ML-DFT (r2SCAN) predicts that Si9Mo2W (space group I-43m) has a bulk modulus K of 172 GPa.

ML-DFT (r2SCAN) gives zirconium tin carbide (Zr3Sn2C2) (space group R-3m) an estimated band gap of 0.0 eV.